Reminder to self: ML-estimated characteristic Debye temperature of Nb₅SiN₂ = 435 kelvin.
Summary
tetragonal Br₄P (I4₁/amd, no. 141)
ML-estimated formation enthalpy: -0.49 eV/atom
Summary
Nd2MgSi2
ML-estimated coefficient of thermal conductivity: 7.0 W/(m K)
ML-estimated Debye temperature Θ_D [GdWB4] = 572 K
The ML-estimated coefficient of thermal expansion of K0.9Cs0.1I lies near 44.0 10⁻⁶/K.
For Na₄Gd₂Mn₄S₈O₂₅, the room-temperature ML-estimated index of refraction is 1.76.
Moreover, K0.94Rb0.06ScS2 has an ML-estimated dielectric constant of 12.6.
yttrium monohydride shows an ML-estimated volume resistivity of around 18.9 μΩ cm.
Datasheet — GdGePt₃
ML-estimated specific resistance ........ 92 μΩ cm
SrS₀.₆Se₀.₄ shows an ML-estimated band gap of around 4.11 eV.
Ba₀.₇₅Sr₀.₂₅ZnGeSe₄ has a room-temperature ML-estimated bandgap of 2.2 eV.
ML-estimated formation enthalpy [Sm0.25Eu0.75CoO2.982] = -2.52 eV/atom